crystal & space group & theory & result \\
\hline
CaFeAgP3 & P4/nmm & ML-r²SCAN & αV/3 at room temperature 15.5 ppm/K \\
YZnAgO4 & P61 & ML-r²SCAN, quasi-harmonic to first order & r²SCAN orientation-averaged coefficient of linear thermal expansion at room temperature 6.5 ppm/K \\
Cu3Ir & P2_1 & ML-r²SCAN, quasi-harmonic to first order & r²SCAN orientation-averaged coefficient of linear thermal expansion at room temperature 11.9 ppm/K \\
LaPoP & P6_3/mmc & ML-r²SCAN, quasi-harmonic to first order & r²SCAN orientation-averaged coefficient of linear thermal expansion at room temperature 13.1 ppm/K \\
YSbO4 & I4_1/a & ML-r²SCAN, quasi-harmonic to first order & r²SCAN orientation-averaged coefficient of linear thermal expansion at room temperature 6.6 ppm/K \\
SrHf4Ga6Pd3 & I4/mcm & ML-r²SCAN & αV/3 at room temperature 11.3 ppm/K \\
Zn8MoO4(SO4)7 & Cmm2 & ML-r²SCAN, quasi-harmonic to first order & r²SCAN orientation-averaged coefficient of linear thermal expansion at room temperature 13.9 ppm/K \\
C2H12MoN6O4 & P2_1/m & ML-r²SCAN, quasi-harmonic to first order & r²SCAN orientation-averaged coefficient of linear thermal expansion at room temperature 23.8 ppm/K \\
La6Y12Al2Ga49Ni9 & Pc & ML-r²SCAN, quasi-harmonic to first order & r²SCAN orientation-averaged coefficient of linear thermal expansion at room temperature 13.2 ppm/K \\
lanthanum borate & R-3c & ML-r²SCAN & αV/3 at room temperature 6.1 ppm/K \\
Ba6Nb2O11 & P1 & ML-r²SCAN, quasi-harmonic to first order & r²SCAN orientation-averaged coefficient of linear thermal expansion at room temperature 11.6 ppm/K \\
Sr3SbBO3 & P6_3/mmc & ML-r²SCAN, quasi-harmonic to first order & r²SCAN orientation-averaged coefficient of linear thermal expansion at room temperature 12.7 ppm/K \\
SiFe2 & Pnma & ML-r²SCAN, quasi-harmonic to first order & r²SCAN orientation-averaged coefficient of linear thermal expansion at room temperature 10.9 ppm/K \\
CaLaCo3Si2Ge2 & I-4m2 & ML-r²SCAN & αV/3 at room temperature 10.7 ppm/K \\
Y2ThSi12O4 & R-3m & ML-r²SCAN, quasi-harmonic to first order & r²SCAN orientation-averaged coefficient of linear thermal expansion at room temperature 5.2 ppm/K \\
Cs6PdH2 & P-3m1 & ML-r²SCAN & αV/3 at room temperature 30.0 ppm/K \\